Estimates, from a fitted model

# ML-estimated band gap [eV]; ML-estimated formation enthalpy [eV/atom]
Mg2Al2S3Se2 (P-3m1) | 3.5 -1.47
Sr2YGaO5 | 5.1 -3.15
Ge0.4W0.6S2 | 1.7 -0.64
YCl3O9 | 7.1 -0.73
Zn5Pb3Sb2O16 | 2.4 -1.47
Zn0.95Hg0.05Ga2Se4 | 2.3 -0.78
Y(LiSe)3 | 2.7 -1.70
Ca0.28Te0.67Pb0.33Se0.72 | 0.77 -0.69
K2Cu2HfSe4 | 2.1 -1.11
Nd2EuO4 | 2.2 -3.59
Ni3SbHO6 | 2.9 -1.37
PrH4C6Br0.5N1.5O7 | 3.6 -1.05
SbSCl | 2.3 -0.62
lithium cobalt orthosilicate | 4.1 -2.46
SnTl2Cu2Se4 | 1.0 -0.35
MnCrO3 | 1.7 -2.21
NdSrAsO | 1.7 -2.44
W2C0.8Cl8F0.2 | 1.9 -0.87
Cs3V2AsS11 (Cc) | 1.6 -0.87
B2CoF2O3 | 4.4 -2.52
Zn1.96Ni0.04SbN3 | 1.6 -0.07
La2SiLi2S6 | 3.4 -1.86
As0.9P0.1 | 0.59 0.00
lithium bichromate | 2.3 -1.90